Estimates for ideal, clean interfaces

Compound & Functional & Work of separation [J/m²] \\
\hline
MnF$_{2}$(110) on a CdBr$_{2}$(0001) [4H polytype] substrate & ML-estimated r2SCAN+rVV10 & 0.22 \\
Cu$_{2}$HgSiSe$_{4}$(010) on a CeO$_{2}$(111) substrate & ML-estimated r2SCAN+rVV10 & 0.65 \\